# Estimates from a network trained on simulations for possibly hypothetical materials (not simulated directly)

γ-Mg₂GeO₄(111) on top of hexagonal ZnO(0001)A was studied in ML-r²SCAN+rVV10 (remark: this method failed a lab check), where its interfacial work of separation equals 3.80 J m⁻².

Within ML-r²SCAN+rVV10, trigonal Cs₃CdGe₂Br₉ in P3̄m1 is found to have a predicted band-gap energy of 1.29 eV.

Within ML-r²SCAN+rVV10, Fm-3m Ir(111) on I-42d CuAlSe2(110) (remark: this method failed a lab check) is found to have an interfacial work of separation of 2.03 J m⁻².

Within ML-r²SCAN+rVV10, a dilute V solute in monoclinic bismuth in C2/m is found to have a solution enthalpy referenced to the pure solute element of 1.26 eV.

Within ML-r²SCAN+rVV10 with HSE06 band edges, Ni(111) on SrF2(110) (fluorite structure) is found to have an electron Schottky barrier of 3.96 eV.

The (102) surface plane of tetragonal Mn₆GaSnC₂ (manganese gallium tin carbide) in P4/mmm was studied in ML-DFT-r2SCAN, where its WF equals 4.18 eV.

Al vacancy in RbAlSe2 in I-42d (in the growth that favours it most) was studied in ML-r²SCAN+rVV10 with HSE06 band edges (remark: further charges may be stable), where its midgap formation energy equals 1.39 eV.

the Ga(010)/LiCl(110) interface was studied in ML-r²SCAN+rVV10 (remark: this method failed a lab check), where its interfacial work of separation equals 0.34 J m⁻².

Within ML-DFT-r2SCAN, triclinic Y₂Cd₅W₂SO₁₆ in P1̄ (remark: without LO-TO splitting) is found to have a highest-frequency Γ mode without LO–TO splitting of 989 cm⁻¹.

Within ML-HSE06 + spin-orbit coupling, Zn0.0625Cd0.9375Te/CdTe on CdTe(001) (remark: this method failed a lab check) is found to have a band offset CBM(CdTe) − CBM(Zn₀.₀₆₂₅Cd₀.₉₃₇₅Te) of -0.01 eV.

Ca5Au2 on InGaAs2(001) was studied in ML-DFT-r2SCAN, where its interface energy equals -1.60 J m⁻².

monoclinic NiPdO₃ (nickel palladium oxide) in C2 was studied in ML-r²SCAN+U and HSE06, where its static k value equals 11.5.

Within ML-DFT-r2SCAN, Ni₃Al on an AlN(101̄0) substrate is found to have an interface energy of 2.33 J m⁻².

Al and Ta on each other's sites in orthorhombic Sc-Ta-Al compound ScTaAl₂ in Cmcm (charge: 0) was studied in ML-DFT-r2SCAN, where its formation energy of a close antisite pair equals 1.44 eV.

A Si atom occupying a Ga lattice site (Si_Ga) in triclinic ZnGa₃ON₃ in P1 was studied in ML-DFT-HSE06 (remark: further charges may be stable), where its (0/+) level relative to the valence band maximum equals 2.60 eV.

Within ML-r²SCAN+rVV10 with HSE06 band edges, Pnma YScO3(001) on P-3m1 Mg3Nb6O11(0001) is found to have a band offset VBM(YScO₃) − VBM(Mg₃Nb₆O₁₁) of -3.13 eV.